Surrogate-model predictions

At the ML-estimated r²SCAN+rVV10 level, AlInP2(001) (P-4m2) [zincblende (100)]/Ge(100) (Fd-3m) shows a work of separation of 1.47 J/m².
According to ML-estimated r²SCAN+rVV10, PdGa(110) (P2_13)/SrPd2(111) (Fd-3m) has a work of separation of 2.45 J/m².
According to ML-estimated r²SCAN+rVV10, BaNbO3(100) (Pm-3m)/NaCl(110) (Fm-3m) (remark: this method failed a lab check: work of separation) has a work of separation of 0.93 J/m².
According to ML-estimated r²SCAN+rVV10, P-3m1 PtSe2(0001) on Pm-3m ThRh3(111) has a work of separation of 1.89 J/m².
At the ML-estimated r²SCAN+rVV10 level, ScRh3(100) (Pm-3m)/CaCd2As2(0001) (P-3m1) (remark: this method failed a lab check: work of separation) shows a work of separation of 2.47 J/m².
According to ML-estimated r²SCAN+rVV10, BaNb7O9(001) (P4/mmm)/Ta2GaC(0001) (P6_3/mmc) has a work of separation of 2.03 J/m².
According to ML-estimated r²SCAN+rVV10, BiOCl(001) (P4/nmm)/RbBr(100) (Fm-3m) has a work of separation of 0.17 J/m².
At the ML-estimated r²SCAN+rVV10 level, PtSi(011) (Pnma)/PaIr3(100) (Pm-3m) shows a work of separation of 4.33 J/m².
According to ML-estimated r²SCAN+rVV10, TaN(10-10) (P-62m)/HfTe3(001) (P2_1/m) has a work of separation of 1.86 J/m².
At the ML-estimated r²SCAN+rVV10 level, Ta2GaC(0001) (P6_3/mmc)/NbN(100) (Fm-3m) shows a work of separation of 3.29 J/m².
At the ML-estimated r²SCAN+rVV10 level, P3121 GeO2(10-10) on P42/nmc ZrO2(001) shows a work of separation of 2.13 J/m².
According to ML-estimated r²SCAN+rVV10, Zr2InN(0001) (P6_3/mmc)/KNdTe2(10-11) (R-3m) (remark: this method failed a lab check: work of separation) has a work of separation of 1.14 J/m².
At the ML-estimated r²SCAN+rVV10 level, TlI(001) (Cmcm)/As2Te3(001) (C2/m) shows a work of separation of 0.28 J/m².
According to ML-estimated r²SCAN+rVV10, Fm-3m InTe(110) on Fm-3m Co(100) has a work of separation of 2.06 J/m².
According to ML-estimated r²SCAN+rVV10, Pt(111) (Fm-3m)/Os(10-10) (P6_3/mmc) has a work of separation of 5.17 J/m².
At the ML-estimated r²SCAN+rVV10 level, Na(110) (Im-3m)/LuMg(110) (Pm-3m) shows a work of separation of 0.95 J/m².
According to ML-estimated r²SCAN+rVV10, Mg2Ge(110) (Fm-3m)/CuInTe2(001) (I-42d) has a work of separation of 1.12 J/m².
According to ML-estimated r²SCAN+rVV10, HfMo2(100) (Fd-3m)/CoGe2(201) (Cmce) has a work of separation of 4 J/m².
According to ML-estimated r²SCAN+rVV10, Fe3O4(100) (Fd-3m)/AlInP2(001) (P-4m2) [zincblende (100)] (remark: this method failed a lab check: work of separation) has a work of separation of 1.24 J/m².
At the ML-estimated r²SCAN+rVV10 level, LuPd(110) (Pm-3m)/Cu2HgGeS4(103) (I-42m) (remark: this method failed a lab check: work of separation) shows a work of separation of 2.15 J/m².
At the ML-estimated r²SCAN+rVV10 level, Fm-3m YH2(111) on I-42d AgGaS2(110) (remark: this method failed a lab check: work of separation) shows a work of separation of 1.41 J/m².
According to ML-estimated r²SCAN+rVV10, Pm-3m ScAl3(111) on P-3m1 Ag2F(10-10) has a work of separation of 2.73 J/m².
At the ML-estimated r²SCAN+rVV10 level, Ta2Se(001) (P4/nmm)/BaHI(001) (P4/nmm) (remark: this method failed a lab check: work of separation) shows a work of separation of 0.24 J/m².
According to ML-estimated r²SCAN+rVV10, P-3m1 Co2AlSi2(0001) on P-6m2 TaN(10-10) has a work of separation of 1.66 J/m².
At the ML-estimated r²SCAN+rVV10 level, Fe4N(111) (Pm-3m)/Gd2BiO2(001) (I4/mmm) shows a work of separation of 2.98 J/m².
According to ML-estimated r²SCAN+rVV10, SrCl2(110) (Fm-3m)/LiC(011) (Immm) has a work of separation of 0.4 J/m².
At the ML-estimated r²SCAN+rVV10 level, Ru(0001) (P6_3/mmc)/PdCu3(100) (Pm-3m) shows a work of separation of 3.97 J/m².
According to ML-estimated r²SCAN+rVV10, Pbcn Mo2C(101) on Pmmn Ag3Sn(001) has a work of separation of 2.62 J/m².
According to ML-estimated r²SCAN+rVV10, Zr2InN(10-10) (P6_3/mmc)/MoP2(010) (Cmc2_1) has a work of separation of 2.36 J/m².
According to ML-estimated r²SCAN+rVV10, Cu3Al(021) (Pmmn)/NiAl(110) (Pm-3m) has a work of separation of 3.01 J/m².
At the ML-estimated r²SCAN+rVV10 level, P213 CoSi(100) on Cmcm Pd3S(110) shows a work of separation of 3.32 J/m².
According to ML-estimated r²SCAN+rVV10, Co(110) (Fm-3m)/YSi2(10-11) (P6/mmm) has a work of separation of 3.54 J/m².